Estimates for ideal, clean interfaces

Sn (100)/ThO$_{2}$ (110) interface by ML-predicted r2SCAN+rVV10 (remark: this method failed a lab check: a work of adhesion's change between two substrates) -> reversible work per unit area to separate the interface into two free surfaces 0.6 J/m²
Pnma TiB(001) on I4/mmm NbPd3(001) by ML-predicted r2SCAN+rVV10 -> work per unit area to separate the interface into two free surfaces 4.7 J/m²
tetragonal MoSi$_{2}$ (101)/monoclinic Zn$_{2}$V$_{2}$O$_{7}$ (021) stack by ML-predicted r2SCAN+rVV10 (remark: this method failed a lab check: work of separation) -> work per unit area to separate the interface into two free surfaces 1.4 J/m²
cubic YP (100)/rock-salt GdSb (100) stack by ML-predicted r2SCAN+rVV10 -> work per unit area to separate the interface into two free surfaces 1.1 J/m²
monoclinic MoO$_{2}$ (10$\bar{1}$)/SnSe (010) [Cmcm] stack by ML-predicted r2SCAN+rVV10 (remark: this method failed a lab check: work of separation) -> work per unit area to separate the interface into two free surfaces 0.4 J/m²
trigonal Sb$_{2}$Te (0001)/cubic NbN (100) stack by ML-predicted r2SCAN+rVV10 -> work per unit area to separate the interface into two free surfaces 0.8 J/m²
tetragonal YSi$_{2}$ (001)/cubic AgCl (100) stack by ML-predicted r2SCAN+rVV10 (remark: this method failed a lab check: work of separation) -> work per unit area to separate the interface into two free surfaces 1.2 J/m²
rhombohedral Y$_{2}$C (0001)/hexagonal Ni$_{3}$N (0001) stack by ML-predicted r2SCAN+rVV10 -> work per unit area to separate the interface into two free surfaces 4.2 J/m²
tetragonal La$_{2}$Pd$_{2}$O$_{5}$ (100)/monoclinic Ag$_{2}$SiS$_{3}$ (10$\bar{1}$) stack by ML-predicted r2SCAN+rVV10 -> work per unit area to separate the interface into two free surfaces 0.9 J/m²
trigonal Ni$_{2}$In$_{3}$ (0001)/bcc Nb (110) stack by ML-predicted r2SCAN+rVV10 -> work per unit area to separate the interface into two free surfaces 2.9 J/m²
cubic PbS (110)/cubic SrF$_{2}$ (110) stack by ML-predicted r2SCAN+rVV10 -> work per unit area to separate the interface into two free surfaces 0.6 J/m²
cubic ZrN (100)/scheelite-type ZrGeO$_{4}$ (001) stack by ML-predicted r2SCAN+rVV10 (remark: this method failed a lab check: work of separation) -> work per unit area to separate the interface into two free surfaces 2 J/m²
cubic AlAs (110)/tetragonal InGaP$_{2}$ (112) [zincblende (110)] stack by ML-predicted r2SCAN+rVV10 -> work per unit area to separate the interface into two free surfaces 1.9 J/m²
tetragonal Zr$_{3}$Te (100)/hexagonal Tb (10$\bar{1}$0) stack by ML-predicted r2SCAN+rVV10 -> work per unit area to separate the interface into two free surfaces 2.5 J/m²
α-Ti$_{3}$AlC$_{2}$ (0001)/cubic LaRu$_{2}$ (100) stack by ML-predicted r2SCAN+rVV10 -> work per unit area to separate the interface into two free surfaces 3.9 J/m²
hexagonal VB$_{2}$ (10$\bar{1}$2)/tetragonal TiAlN$_{2}$ (001) [rock salt (100)] stack by ML-predicted r2SCAN+rVV10 -> work per unit area to separate the interface into two free surfaces 4.2 J/m²
Pm-3m CoAl(100) on P3121 GeO2(01-11) by ML-predicted r2SCAN+rVV10 (remark: this method failed a lab check: work of separation) -> work per unit area to separate the interface into two free surfaces 3.1 J/m²
Pnma TiSi(210) on Pnma SrCO3(101) by ML-predicted r2SCAN+rVV10 (remark: this method failed a lab check: work of separation) -> work per unit area to separate the interface into two free surfaces 0.7 J/m²
orthorhombic Ag$_{2}$SO$_{4}$ (011)/antifluorite K$_{2}$Te (110) stack by ML-predicted r2SCAN+rVV10 -> work per unit area to separate the interface into two free surfaces 1.1 J/m²
tetragonal ZrH$_{2}$ (101)/cubic VN (100) stack by ML-predicted r2SCAN+rVV10 -> work per unit area to separate the interface into two free surfaces 2.4 J/m²
CoAl (110)/PbF$_{2}$ (110) interface by ML-predicted r2SCAN+rVV10 (remark: this method failed a lab check: a work of adhesion's change between two substrates) -> reversible work per unit area to separate the interface into two free surfaces 0.9 J/m²
Pmn21 AgCd2GaS4(100) on Cmc21 Ag2GeS3(100) by ML-predicted r2SCAN+rVV10 -> work per unit area to separate the interface into two free surfaces 0.8 J/m²
cubic LaB$_{6}$ (111)/fcc Pt (111) stack by ML-predicted r2SCAN+rVV10 -> work per unit area to separate the interface into two free surfaces 3.4 J/m²
tetragonal FePd (001)/orthorhombic Bi$_{2}$SiO$_{5}$ (110) stack by ML-predicted r2SCAN+rVV10 (remark: this method failed a lab check: work of separation) -> work per unit area to separate the interface into two free surfaces 2.3 J/m²